Learned estimates of DFT results for possibly hypothetical materials (not simulated directly)

We ran ML-r²SCAN, of the electrons alone, at long wavelengths on Pt4OS3 (space group P-4m2) and found that its refractive index anisotropy (Δn) is 0.652.